A fitted model's guesses for known or invented materials (not first-principles results).

When AgMg2InSe4 (I-42m) is calculated with ML-r²SCAN+rVV10 and r²SCAN, the largest clamped film e31f is 0.245 C/m².
When Na3PO4 (Pmn2_1, no. 31) is calculated with ML-r2SCAN meta-GGA, the largest clamped film e31f is 0.62 C/m².